crystal, symmetry, functional, room-temperature resistivity [μΩ·cm]
Br1 Cl1 La5 Sn6 Ti5, P6_3/mcm, ML-DFT-r2SCAN, 139
LiHf3AlC4, R3m, ML-DFT-r2SCAN, 51
Se8 Sn6 Tl1, P-3, ML-DFT-r2SCAN, 160
C1 Mo1 Nb1 P1, Pmm2, ML-DFT-r2SCAN, 24.9
As1 La6 Mo6 Sb2, P4/mbm, ML-DFT-r2SCAN, 148
As3Fe2OsGa3, Pmma, ML-DFT-r2SCAN, 84
Bi1 K2 O2, P-3m1, ML-DFT-PBEsol, 37.0
Se2NiTe, R-3m, ML-PBEsol+SOC, 40.7